| crystal | symmetry | case | theory | remark | result |
|---|---|---|---|---|---|
| CuMnF6 | P2/c | - | ML-r2SCAN+U | - | predicted band-gap energy 1.4 eV |
| SrCaAg6Ru5 | Cmcm | - | ML-r2SCAN meta-GGA | - | plasma frequency 3.4 eV |
| monoclinic Tb2OS2 | P21/c | Mn incorporated on the Tb sublattice | ML-r2SCAN with HSE06 band edges | further charges may be stable; 4f levels left out | ε(0/−) − Ev 1.1 eV |
| Ni2InAlO5 | Cmcm | - | ML-r2SCAN+U, with HSE06's ε∞ | - | static relative permittivity 12 |
| phosphorene monolayer/1T-TaSe2 | - | - | ML-r2SCAN+rVV10 with HSE06 band edges | this method failed a lab check | electron barrier height 1.1 eV |
| monoclinic Mg2ScAsO6 | P21/c | - | ML-r2SCAN meta-GGA | - | effective hole mass 4 m0 |
| amorphous 66.7HfO2-26Y2O3-7.3Ta2O5 (mol%) | - | - | ML-r2SCAN+rVV10 | a learned potential made the glass | energy of formation from the elements -3.7 eV/atom |
| ZrS2 monolayer/CoSi2(110) | - | - | ML-r2SCAN+rVV10 with HSE06 band edges | this method failed a lab check | electron barrier height 0.4 eV |
| monoclinic PtTe4 | P2/m | (1 0 1) face | ML-r2SCAN meta-GGA | - | DFT-r2SCAN adsorption energy of atomic hydrogen 0.2 eV |
| rhombohedral Sc3B4N | R-3m | neutral N-site vacancy, nitrogen chemical potential at its upper limit | ML-r2SCAN meta-GGA | - | defect formation energy 4.5 eV |
| monoclinic Na2SnGeI3Br3 | P21/m | (1 0 -2) face | ML-r2SCAN+rVV10 | - | ionization potential 6.1 eV |
| monoclinic Ni2B (dinickel boride) | C2/m | Ni vacancy migration, path: the easiest | ML-r2SCAN on a learned potential's paths | - | migration barrier 1.2 eV |
| rhombohedral RbRhF6 | R-3 | - | ML-HSE06 hybrid DFT | - | electronic dielectric constant 2.5 |
| amorphous SiO2–HfO2 dielectric stack incorporating a layer of Ce–Yb–O with cation fractions of 50% Ce and 50% Yb | - | - | ML-r2SCAN meta-GGA | a learned potential made the glass; this method failed a lab check; the HfO2 is largely crystalline | ΔVth -0.34 V |
| amorphous SiO2/HfO2 with an oxide layer of 50% Mo and 50% Sc | - | - | ML-r2SCAN meta-GGA | a learned potential made the glass; this method failed a lab check; the HfO2 is largely crystalline | ΔVth -0.16 V |
| β-Al0.75In0.25GaO3/β-Al0.75Ga1.25O3 on β-In0.25Ga1.75O3(−201) | - | - | an ML model of a dielectric-dependent hybrid with spin–orbit coupling | this method failed a lab check | VBO (β-Al0.75In0.25GaO3 relative to β-Al0.75Ga1.25O3) 0.1 eV |
| K3Bi5Cu2S10 | Pnnm | temperature: 300 | ML-r2SCAN meta-GGA | - | κL (avg., isotopically pure, 300 K, r2SCAN-BTE) 0.8 W/(m K) |
| LiCu3AlSbO6 | C2 | - | ML-r2SCAN meta-GGA | - | effective hole mass 3 m0 |
| amorphous 73.7ZrO2-21.1SiO2-5.3Al2O3 (mol%) | - | - | ML-r2SCAN meta-GGA | a learned potential made the glass | low-frequency dielectric constant 17 |
| SrNi2Ge2 | I4/mmm | (103) surface | ML-RPBE | - | ΔE_ads(CO) at the RPBE level -1.1 eV |
| monoclinic CuGeO2(OH)2 | C2/m | - | ML-HSE06 hybrid DFT | - | predicted band-gap energy 4.3 eV |
| amorphous 62.1ZnO·29.7Ga2O3·8.3In2O3 | - | - | ML-r2SCAN+rVV10 | a learned potential made the glass | Young's modulus E 100 GPa |
| Cs2GeS3 | P4/mmm | - | ML-r2SCAN+rVV10 | - | predicted band-gap energy 2.4 eV |
| Ca4PtAg3 | Pm | - | ML-r2SCAN meta-GGA | - | ΔHf -0.5 eV/atom |